Surrogate-model predictions

We ran ML-predicted DFT-HSE06 on migration of the N interstitial in 4H-SiC [P63mc, hexagonal] (+1 charge state) and found that its migration barrier is 2.63 eV. When migration of the Sr interstitial in zircon-type ZrSiO4 [I41/amd, tetragonal] (+2 charge state) is calculated with ML-predicted DFT-r2SCAN, the migration barrier is 0.46 eV. When migration of the Ga interstitial in zincblende ZnTe [F-43m, cubic] (+3 charge state) is calculated with surrogate DFT-HSE06, the migration barrier is 1.11 eV. We ran surrogate DFT-r2SCAN on migration of the Mo interstitial in zincblende AlAs [F-43m, cubic] (+1 charge state) and found that its migration barrier is 1.34 eV. When migration of the Ta interstitial in tetragonal SnO [P4/nmm, tetragonal] (+2 charge state) is calculated with surrogate DFT-r2SCAN, the migration barrier is 1.23 eV. We ran estimated DFT-r2SCAN on Al-vacancy-assisted migration of Al-site Bi in fcc Al [Fm-3m, cubic] and found that its migration barrier is 0.97 eV. We ran ML-estimated DFT-HSE06 on Zr-vacancy-assisted migration of Zr-site B in monoclinic ZrO2 [P21/c, monoclinic] (-5 charge state) and found that its migration barrier is 2.55 eV. We ran surrogate DFT-HSE06 on Ta migration by the interstitial mechanism in LaAlO3 [R-3c] (rhombohedral, charge +5) and found that its migration barrier is 3.24 eV. When O-vacancy-assisted migration of O-site S in θ-Al2O3 [C2/m, monoclinic] (-2 charge state) is calculated with ML-estimated DFT-r2SCAN, the migration barrier is 4.6 eV. When migration of the S interstitial in β-Si3N4 [P63/m, hexagonal] (+2 charge state) is calculated with ML-predicted DFT-HSE06, the migration barrier is 0.65 eV. We ran ML-DFT-r2SCAN on migration of the Ru interstitial in diamond-cubic Si [Fd-3m, cubic] (+1 charge state) and found that its migration barrier is 0.97 eV. We ran ML-estimated DFT-r2SCAN on migration of the F interstitial in rutile TiO2 [P42/mnm, tetragonal] (+1 charge state) and found that its migration barrier is 1.6 eV. We ran estimated DFT-HSE06 on O-vacancy-assisted migration of O-site As in zircon-type HfSiO4 [I41/amd, tetragonal] (+1 charge state) and found that its migration barrier is 2.78 eV. We ran surrogate DFT-r2SCAN on migration of the Pd interstitial in polar orthorhombic HfO2 [Pca21, orthorhombic] (neutral) and found that its migration barrier is 1.18 eV. We ran estimated DFT-r2SCAN on O-vacancy-assisted migration of O-site I in β-Ga2O3 [C2/m, monoclinic] (+3 charge state) and found that its migration barrier is 2.74 eV. We ran ML-estimated DFT-HSE06 on migration of the Ba interstitial in wurtzite AlN [P63mc, hexagonal] (+2 charge state) and found that its migration barrier is 1.23 eV. We ran estimated DFT-r2SCAN on migration of the S interstitial in bulk 2H-WSe2 [P63/mmc, hexagonal] (-2 charge state) and found that its migration barrier is 1.46 eV. When migration of the In interstitial in fluorite-type CaF2 [Fm-3m, cubic] (+1 charge state) is calculated with ML-predicted DFT-r2SCAN, the migration barrier is 1.11 eV. When Mg-vacancy-assisted migration of Mg-site Ge in rocksalt MgO [Fm-3m, cubic] (neutral) is calculated with surrogate DFT-r2SCAN, the migration barrier is 2.46 eV. We ran ML-estimated DFT-HSE06 on Co migration by the interstitial mechanism in Y2O3 [Ia-3] (bixbyite, charge +2) and found that its migration barrier is 1.26 eV. When Cd-vacancy-assisted migration of Cd-site Nb in zincblende CdTe [F-43m, cubic] (+1 charge state) is calculated with estimated DFT-r2SCAN, the migration barrier is 1.52 eV. We ran ML-estimated DFT-HSE06 on migration of the Co interstitial in hexagonal BN [P63/mmc, hexagonal] (neutral) and found that its migration barrier is 0.12 eV. We ran ML-DFT-r2SCAN on migration of the Mo interstitial in α-quartz GeO2 [P3121, trigonal] (+2 charge state) and found that its migration barrier is 1 eV. We ran ML-DFT-HSE06 on Se migration by the interstitial mechanism in C [Fd-3m] (diamond-cubic, charge 0) and found that its migration barrier is 5.17 eV.